Output of a DFT surrogate

[ML-r2SCAN] monoclinic intermetallic Cu₆GaSc (C2/m): Poisson coefficient = 0.364
[ML-r2SCAN] monoclinic Cu₃O₅ (copper oxide) (C2/m): Poisson coefficient = 0.312